## Ti2NS2 (space group P-3m1), (10-10) surface
ML-DFT-PBEsol results
surface formation energy: 0.74 J/m^2

## Y8MgZn7P8O8(010) slab (space group P-1)
ML-DFT (r2SCAN) results
surface formation energy: 1.00 J/m^2

## Ag8Hf4(AsO4)(PO4)7(100) slab (space group P1)
ML-DFT (r2SCAN) results
surface formation energy: 0.61 J/m^2

## K5SnP3(120) slab (space group P21/c)
ML-r2SCAN+rVV10 results
surface formation energy: 0.39 J/m^2

## Rb3LiMgCl6(10-10) slab (space group R-3c)
ML-r2SCAN+rVV10 results
surface formation energy: 0.32 J/m^2

## Y3InCN(10-10) slab (space group P63mc)
ML-DFT (r2SCAN) results
surface formation energy: 1.03 J/m^2

## Cu2Sc2Se3S (space group C2), (101) surface
ML-r2SCAN+rVV10 results
surface formation energy: 0.59 J/m^2

## Pa2U2Mo5B10(1-10) slab (space group P-1)
ML-DFT (r2SCAN) results
surface formation energy: 2.52 J/m^2

## PbHg7Zn8S16(101) slab (space group P1)
ML-DFT (r2SCAN) results
surface formation energy: 0.32 J/m^2

## Zn3Ca3Ti2Si4O18 (space group P1), (001) surface
ML-DFT (r2SCAN) results
surface formation energy: 1.00 J/m^2

## LiAlCl4 (lithium aluminum chloride) (space group P21/c), (010)-oriented surface
ML-DFT (r2SCAN) results
surface formation energy: 0.07 J/m^2

## Cu7Sn2 (space group Cmmm), (010) surface
ML-DFT (r2SCAN) results
surface formation energy: 0.92 J/m^2

## YAg2(111) slab (space group Fd-3m)
ML-DFT-PBEsol results
surface formation energy: 1.20 J/m^2

## Rb2SnTe3(010) slab (space group P-1)
ML-r2SCAN+rVV10 results
surface formation energy: 0.20 J/m^2

## Ba4In2O7 (space group Cmcm), (021) surface
ML-r2SCAN+rVV10 results
surface formation energy: 0.90 J/m^2

## Ga5CuGeMoO12 (space group Pca21), (100) surface
ML-DFT (r2SCAN) results
surface formation energy: 1.00 J/m^2